Machine-learning estimates for known or invented materials.

Q: What does ML-HSE06 with spin–orbit coupling give for InxGa1−xAs (x = 0.125)/Al0.0625Ga0.9375As0.9375Sb0.0625, coherently strained to (001)-oriented GaAs (remark: this method failed a lab check)?
A: The conduction-band offset (second layer minus the first layer) is 0.2 eV.

Q: What does ML-HSE06 with spin–orbit coupling give for AlSb/AlAs1−xSbx (x = 0.6875), coherently strained to (001)-oriented GaSb (remark: this method failed a lab check)?
A: The conduction-band offset (second layer minus the first layer) is -0.2 eV.